# Estimates from a network trained on simulations for known or invented materials (not simulated directly)

We ran ML-r2SCAN on Lu2SnN (space group R-3m) and found that its electronic density of states at the Fermi level N(E_F) is 0.250 per eV per atom.
When V2FW3 (space group P4/mmm, #123) is calculated with ML-r2SCAN, the electronic density of states at the Fermi level N(E_F) is 0.557 per eV per atom.
When Ba4BiOS (space group Cmcm) is calculated with ML-r2SCAN+rVV10, the electronic density of states at the Fermi level N(E_F) is 0.579 per eV per atom.
When Ta2V3Ge (space group P63/mmc) is calculated with ML-r2SCAN, the electronic density of states at the Fermi level N(E_F) is 1.01 per eV per atom.
We ran ML-r2SCAN on CaSr14Sc (space group P4/mmm) and found that its electronic density of states at the Fermi level N(E_F) is 0.94 per eV per atom.
We ran ML-r2SCAN on Ca2Pd2Ag2Si3 (space group I-4m2) and found that its electronic density of states at the Fermi level N(E_F) is 0.423 per eV per atom.
When Ti6MnAl2 (space group P4212) is calculated with ML-r2SCAN, the electronic density of states at the Fermi level N(E_F) is 0.75 per eV per atom.
We ran ML-r2SCAN on ZrAlN2 (space group Pnma) and found that its electronic density of states at the Fermi level N(E_F) is 0.158 per eV per atom.